A fitted model's guesses for materials that may not exist (not simulated directly)

When Pb and Si on each other's sites in Pb7SiTe8 (space group Fm-3m) (charge: 0) is calculated with ML-r2SCAN+rVV10, the close anti-site pair energy is -0.05 eV.
We ran ML-r²SCAN on the La_Zn–Zn_La double antisite in LaCuZn (space group P6̄m2) (charge: 0) and found that its close anti-site pair energy is 2.09 eV.
We ran ML-r²SCAN on the Ac_W–W_Ac double antisite in AcWO₄Cl (space group C2/m) (charge: 0) and found that its close anti-site pair energy is 6.64 eV.
We ran ML-r²SCAN on the Gd_Si–Si_Gd double antisite in Gd₂Si₂O₇ (gadolinium disilicate) (space group C2/m) (charge: 0) and found that its close anti-site pair energy is 4.63 eV.
We ran ML-r2SCAN+rVV10 on the P_Sb–Sb_P double antisite in SbTe₃P₃Pb₄S₇ (space group P1̄) (charge: 0) and found that its close anti-site pair energy is 1.09 eV.
We ran ML-r²SCAN on paired V-on-Zr and Zr-on-V antisites in η-Zr₃V₃N (charge: 0) and found that its close anti-site pair energy is 1.45 eV.
We ran ML-r²SCAN on the Li_Cd–Cd_Li double antisite in Li₂CdGeSe₄ (space group I4̄2m) (charge: 0) and found that its close anti-site pair energy is 0.42 eV.
When the Ba_Ir–Ir_Ba double antisite in BaIrAs₂ (space group Cmcm) (charge: 0) is calculated with ML-r²SCAN, the close anti-site pair energy is 4.51 eV.